Ba4As2Se5N5 in P4mm
functional: ML-r²SCAN+rVV10
highest plasma frequency: 2.38 eV

Cu$_4$ZrIr in P4/mmm
functional: ML-DFT (r2SCAN)
highest plasma frequency: 4.91 eV

CaZn$_9$Ga$_8$CuRu$_2$ in Pm
functional: ML-DFT (r2SCAN)
highest plasma frequency: 4.16 eV

Zr2MnB6 in Pbam
functional: ML-DFT (r2SCAN)
highest plasma frequency: 2.73 eV

Pr$_{14}$Be$_4$Cu$_{14}$Pt$_7$Au$_3$ in R$\bar{3}$
functional: ML-DFT (r2SCAN)
highest plasma frequency: 2.74 eV

KNbTe2 in I-4m2
functional: ML-r²SCAN+rVV10
highest plasma frequency: 1.71 eV

GdNiSn in Pnma
functional: ML-DFT (r2SCAN)
highest plasma frequency: 3.57 eV

Mg$_4$PtIn$_3$ in P4/mmm
functional: ML-DFT (r2SCAN)
highest plasma frequency: 7.85 eV

CaRhGa4 in Pmma
functional: ML-DFT (r2SCAN)
highest plasma frequency: 4.61 eV

SrPdRu in Imma
functional: ML-DFT (r2SCAN)
highest plasma frequency: 4.95 eV

VCr$_3$Rh$_{12}$ in Cmcm
functional: ML-DFT (r2SCAN)
highest plasma frequency: 5.06 eV

Li$_7$Hf$_9$VZn$_7$In$_8$ in Pmm2
functional: ML-DFT (r2SCAN)
highest plasma frequency: 2.35 eV

DyZr$_2$V$_3$ in P4/mmm
functional: ML-DFT (r2SCAN)
highest plasma frequency: 2.77 eV

La$_3$Ga$_2$Al in P4/mmm
functional: ML-DFT (r2SCAN)
highest plasma frequency: 3.46 eV

La$_3$CAs in Cmcm
functional: ML-DFT (r2SCAN)
highest plasma frequency: 2.73 eV

Y$_2$Mg$_2$Co in C2/c
functional: ML-DFT (r2SCAN)
highest plasma frequency: 2.47 eV

Ca$_2$CuSi in P2$_1$/m
functional: ML-DFT (r2SCAN)
highest plasma frequency: 3.45 eV

HfAlSi in Cmcm
functional: ML-DFT (r2SCAN)
highest plasma frequency: 5.59 eV

La2GeRh4 in C222
functional: ML-DFT (r2SCAN)
highest plasma frequency: 2.88 eV

CoNiGe$_4$ in P4/mmm
functional: ML-DFT (r2SCAN)
highest plasma frequency: 5.63 eV

Au$_5$Mn in C2/m
functional: ML-DFT (r2SCAN)
highest plasma frequency: 6.98 eV

Nb$_2$NiGe in P2$_1$/m
functional: ML-DFT (r2SCAN)
highest plasma frequency: 4.47 eV

InNi$_2$Sn in C2/m
functional: ML-DFT (r2SCAN)
highest plasma frequency: 6.36 eV

Sr$_8$AsPt$_{10}$Au in C2/m
functional: ML-DFT (r2SCAN)
highest plasma frequency: 3.09 eV

YBi$_{12}$ in P2$_1$/m
functional: ML-DFT (r2SCAN)
highest plasma frequency: 3.56 eV

La$_2$CoIn in P$\bar{3}$1m
functional: ML-DFT (r2SCAN)
highest plasma frequency: 3.29 eV

Sc$_2$Ti$_4$Ge$_3$C$_3$ in C2/c
functional: ML-DFT (r2SCAN)
highest plasma frequency: 3.73 eV

AgZrZn2 in P4/mmm
functional: ML-DFT (r2SCAN)
highest plasma frequency: 5.66 eV

Y$_2$Mn$_3$Al in P6$_3$/mmc
functional: ML-DFT (r2SCAN)
highest plasma frequency: 2.05 eV

GeCo$_5$Al$_6$ in Cmmm
functional: ML-DFT (r2SCAN)
highest plasma frequency: 4.20 eV

TaCo$_5$Ge$_4$ in P4/mmm
functional: ML-DFT (r2SCAN)
highest plasma frequency: 4.64 eV

Y$_2$FeNi$_9$ in Fdd2
functional: ML-DFT (r2SCAN)
highest plasma frequency: 3.36 eV